Estimates, from a fitted model

For each compound: ML-estimated Debye temperature Θ_D [kelvin]; ML-estimated Young's modulus [gigapascals]
Na2Cr3As3: 246 61
LaCo4B: 362 160
GdSi2: 336 110
Ca0.5Sr0.5Pd3P: 225 120
AgRh2Se4: 172 51
MgSi2Sn2: 295 78
AlInCo: 378 160
Ta3HfC2.68: 456 390
BeV2Pt2: 362 250
Fe2Cu: 381 150
antiperovskite ZnCu3N: 301 130
GeNi2Sc (I4/mmm, No. 139): 386 140
Zn8Cu4.5Ni0.5: 401 150
RbIrS3: 221 59
Eu0.1Nd0.9: 148 38
Re7P3 (I-43m): 359 350
SmMn4Al8 (I4/mmm): 482 180
TiPdPt: 297 200
Ba6Cd2Si3Se14: 197 48
Re0.37Mo0.63C: 677 578
Mg4Ir: 316 90
Be13Se: 967 260
Ta0.91Zr0.09: 251 170
PrBiTe: 195 80
NbPdGe: 311 180
Fe0.72Cu0.28: 366 140
Eu2Ge3Pt: 238 100
P3Pb: 224 57
GaS2: 266 49
AsIrTa: 267 200
BeTiNi2S2: 445 160
Zn3V4Ge4: 441 200